Estimates, from a fitted model

For each compound: ML-estimated heat of formation [eV atom⁻¹]; ML-estimated Debye temperature Θ_D [K]; ML-estimated highest phonon frequency [cm⁻¹]
Sc₂As₃H₁₁O₁₃: -1.6 350 2542
Sc₅In₃: -0.53 290 252
GdLaO₃ (Pnma, no. 62): -3.8 390 585
CsLiNdAgF₆: -3.2 250 529
TeGeO₄: -1.5 300 857
K₂FeSnSe₄: -0.9 170 262
BrCl: -0.12 130 414
BiS0.74Se0.26I: -0.39 130 281
CaH₄O₆Se: -1.5 360 2499
Zr₀.₉Nb₀.₁C₀.₈₂: -1.0 630 618
OGe: -1.4 380 571
Si₀.₉₃Ni₀.₀₇ (Fd3̄m, no. 227): -0.02 560 468
CsCl₃ (I4/mcm, no. 140): -1.2 130 383
Ba₂TaTmO₆: -3.5 430 816
Cu₁₂Bi₄S₁₃ (I4̄3m, no. 217): -0.31 190 330
K₈Ga₂O₇: -1.8 300 599
EuF₁₂V₂: -3.2 260 826
La4GaRhO9: -3.1 380 713
Ag₂Hg₇P₈Br₅.₇₆Cl₀.₂₄: -0.31 160 404
Ge₂N₂S: -0.29 440 813
SbPbBr₇: -0.66 110 228
O₇Tb₂Zr₂: -3.8 520 771
Ag₂S₅: -0.04 200 499
HoGaAg₄: -0.28 250 198
Pnma EuErO3: -3.7 390 586
Ta₀.₇₅Zr₀.₂₅C₀.₉₉₆: -0.9 620 652
Sc4Mn7: -0.20 400 299
LiH₂BrO₃: -0.8 280 2078
Al8P3: -0.29 490 422
Sr₃Au: -0.41 130 113
Sb9NbO25: -1.6 470 931
Rh₀.₃₃₅As₀.₃₃₅Se₂: -0.27 200 299